Estimates for ideal, clean interfaces

Crystal	Functional	Remark	Result
NbP(001)/Pr2O2Te(103) interface	ML-r2SCAN+rVV10	this method failed a lab check: work of separation	work per unit area to separate the interface into two free surfaces 2.11 J/m^2
ThTe(110)/MoP(0001) interface	ML-r2SCAN+rVV10	-	work per unit area to separate the interface into two free surfaces 3.14 J/m^2
SrHCl(001)/CsGeI3(11-20) interface	ML-r2SCAN+rVV10	-	work per unit area to separate the interface into two free surfaces 0.17 J/m^2
Fm-3m HfN(100) on P4/mcc NbTe4(110)	ML-r2SCAN+rVV10	-	work per unit area to separate the interface into two free surfaces 1.13 J/m^2
Pm-3m PrCd(110) on P63/mmc Zn(10-10)	ML-r2SCAN+rVV10	-	work per unit area to separate the interface into two free surfaces 1.89 J/m^2
W2C(010)/Sr2TiO4(110) interface	ML-r2SCAN+rVV10	this method failed a lab check: work of separation	work per unit area to separate the interface into two free surfaces 2.16 J/m^2
HfRu(110)/SrTl(100) interface	ML-r2SCAN+rVV10	-	work per unit area to separate the interface into two free surfaces 2.23 J/m^2
AlB2-type YSi2(11-20)/BaSiF6(11-20) interface	ML-r2SCAN+rVV10	this method failed a lab check: work of separation	work per unit area to separate the interface into two free surfaces 0.41 J/m^2
P6322 Ni3N(10-11) on Pnma Mg2SiO4(100)	ML-r2SCAN+rVV10	this method failed a lab check: work of separation	work per unit area to separate the interface into two free surfaces 1.63 J/m^2
PrHg(110)/K2SO4(001) interface	ML-r2SCAN+rVV10	this method failed a lab check: work of separation	work per unit area to separate the interface into two free surfaces 0.46 J/m^2
Cs2PbCl6(100)/KLaO2(10-14) interface	ML-r2SCAN+rVV10	-	work per unit area to separate the interface into two free surfaces 0.36 J/m^2
Ta5N6(0001)/InF3(0001) interface	ML-r2SCAN+rVV10	this method failed a lab check: work of separation	work per unit area to separate the interface into two free surfaces 3.38 J/m^2
P63/mmc Ta4AlC3(0001) on I4/mcm Pt3Ge(211)	ML-r2SCAN+rVV10	-	work per unit area to separate the interface into two free surfaces 4.98 J/m^2
C2/m NiPS3(001) on Pnnm OsP2(001)	ML-r2SCAN+rVV10	-	work per unit area to separate the interface into two free surfaces 0.87 J/m^2
PtSn2(111)/La2O2Te(103) interface	ML-r2SCAN+rVV10	this method failed a lab check: work of separation	work per unit area to separate the interface into two free surfaces 0.72 J/m^2
Y2BiO2(101)/Tl2PtCl6(110) interface	ML-r2SCAN+rVV10	this method failed a lab check: work of separation	work per unit area to separate the interface into two free surfaces 1.53 J/m^2
Cu3VS4(110)/NaMgF3(001) interface	ML-r2SCAN+rVV10	-	work per unit area to separate the interface into two free surfaces 0.63 J/m^2
Sr(001)/Al2O3(01−12) (corundum structure) stack	ML-r2SCAN+rVV10	this method failed a lab check: a work of adhesion's change between two substrates	reversible work per unit area to separate the interface into two free surfaces 0.87 J/m^2
TbHg(100)/BaZrN2(001) interface	ML-r2SCAN+rVV10	this method failed a lab check: work of separation	work per unit area to separate the interface into two free surfaces 1.4 J/m^2
LaGa2(0001)/FePt(101) interface	ML-r2SCAN+rVV10	-	work per unit area to separate the interface into two free surfaces 3 J/m^2
Ni2Ge(100)/Zr5Te4(100) interface	ML-r2SCAN+rVV10	-	work per unit area to separate the interface into two free surfaces 1.16 J/m^2
WSi2(110)/CaCd2As2(10-11) interface	ML-r2SCAN+rVV10	this method failed a lab check: work of separation	work per unit area to separate the interface into two free surfaces 1.51 J/m^2
P-6m2 NbN(10-11) on Fm-3m TiC(100)	ML-r2SCAN+rVV10	-	work per unit area to separate the interface into two free surfaces 3.21 J/m^2
P63/mcm Y5Ge3(10-10) on Pm-3m YZn(110)	ML-r2SCAN+rVV10	-	work per unit area to separate the interface into two free surfaces 2.48 J/m^2
As(0001)/AlTi4N3(0001) interface	ML-r2SCAN+rVV10	-	work per unit area to separate the interface into two free surfaces 2.89 J/m^2
Nb21S8(110)/Al(110) interface	ML-r2SCAN+rVV10	-	work per unit area to separate the interface into two free surfaces 3.89 J/m^2
Fd-3m YNi2(110) on Pm-3n Mo3Si(100)	ML-r2SCAN+rVV10	-	work per unit area to separate the interface into two free surfaces 4.28 J/m^2
LuRh2(110)/MnPt(110) interface	ML-r2SCAN+rVV10	-	work per unit area to separate the interface into two free surfaces 3.77 J/m^2
Gd2BiO2(001)/Ac(110) interface	ML-r2SCAN+rVV10	-	work per unit area to separate the interface into two free surfaces 2.57 J/m^2
I4/mcm CuAl2(110) on Fm-3m VH2(110)	ML-r2SCAN+rVV10	-	work per unit area to separate the interface into two free surfaces 2.35 J/m^2
P63/mcm Sc5Si3(10-10) on I4/mmm In(110)	ML-r2SCAN+rVV10	-	work per unit area to separate the interface into two free surfaces 2.15 J/m^2
Cmcm YGe(001) on Fm-3m Ac(111)	ML-r2SCAN+rVV10	-	work per unit area to separate the interface into two free surfaces 1.53 J/m^2